crystal  method  remark  work of interfacial separation per unit area [J m⁻²]
Bi(0001) on MoN(10−11) (δ-MoN structure)  ML-r²SCAN+rVV10  this method failed a lab check  1.29
YLF(101) (scheelite type) covered by AgMg(110)  ML-r²SCAN+rVV10  this method failed a lab check  0.55